According to ML-r²SCAN, orthorhombic Pt2YCa in #38 has an ε2^inter(3 eV) of 12.7. At the ML-r²SCAN level, Zr6MgSb2 in P-62m shows an ε2^inter(3 eV) of 13.3. At the ML-r²SCAN level, cubic ZnCu22Yb6 in #225 shows an ε2^inter(3 eV) of 7.9. According to ML-r²SCAN, orthorhombic InMg3 in #63 has an ε2^inter(3 eV) of 4.51. According to ML-r²SCAN, SrPdLaGa2 in P3 has an ε2^inter(3 eV) of 9.0. At the ML-r²SCAN level, Ti4NbRu in Cmmm shows an ε2^inter(3 eV) of 20.2. At the ML-r²SCAN level, monoclinic Zn9Au3Pd in #12 shows an ε2^inter(3 eV) of 10.4. According to ML-r²SCAN, HfZr2Co8Pd in Fmmm has an ε2^inter(3 eV) of 18.4. According to ML-r²SCAN, cubic RhNi4Sc in #216 has an ε2^inter(3 eV) of 14.0. According to ML-r²SCAN, tetragonal Pb2NiCu2La in #123 has an ε2^inter(3 eV) of 13.3. According to ML-r²SCAN, V5W4Cr in P4/mmm has an ε2^inter(3 eV) of 22.2. At the ML-r²SCAN level, monoclinic WBiInLa6 in #12 shows an ε2^inter(3 eV) of 13.4.